Estimated by a model fitted to DFT

formula	space group	system	functional	remark	result
diamond cubic silicon	-	As_{Si}–Fe_{i} complex	ML-HSE	shallow levels aren't counted	trap level Et − Ev (+/0) 1.05 eV
beta-silicon carbide	-	Ge_{Si}–V_{C} complex	surrogate HSE	shallow levels aren't counted	trap level Et − Ev (+/0) 1.85 eV
cubic Y2O3	Ia-3	Li on Y's site next to interstitial H	ML-predicted HSE	-	binding energy Eb ((Li_{Y}–H_{i})^{×} formed from Li_{Y}′ + H_{i}^{•}, positive = bound) 1.01 eV
CuAu-I ordered InGaAs2	P-4m2	B on In's site next to Zr on Ga's site, an ordered alloy	estimated HSE	-	binding energy Eb (Fermi energy at the conduction band edge, positive = bound) 0.11 eV